compound & space group & theory & product of resistivity and mean free path [×10⁻¹⁶ Ω m²] \\
\hline
Hf$_{4}$Ru$_{5}$Ga & P4/mmm & ML-r2SCAN meta-GGA & 22.7 \\
Sr$_{5}$PtIn$_{2}$ & Pbam & ML-r2SCAN meta-GGA & 41.7 \\
AcMo$_{2}$Al$_{4}$ & R32 & ML-r2SCAN meta-GGA & 24.5 \\
SrPt$_{2}$Si$_{2}$ & P4/nmm & ML-r2SCAN meta-GGA & 13.5 \\
Ba2Pt3V5Sn & P-6m2 & ML-r2SCAN meta-GGA & 32.0 \\
Mg$_{3}$Ag$_{4}$In & Fd$\bar{3}$m & ML-r2SCAN meta-GGA & 12.0 \\
La3Ni2Au & P4/mmm & ML-r2SCAN meta-GGA & 11.2 \\
CaPdIn & Pnma & ML-r2SCAN meta-GGA & 16.8 \\
CdAl3 & I4/mmm & ML-r2SCAN meta-GGA & 6.9 \\
ordered LaSn$_{0.5}$Ge$_{0.5}$ & Pmn2$_{1}$ & ML-r2SCAN meta-GGA & 27.0 \\
BaMgZn & Pnma & ML-r2SCAN meta-GGA & 23.1 \\
HfZn$_{11}$In & C2/m & ML-r2SCAN meta-GGA & 16.9 \\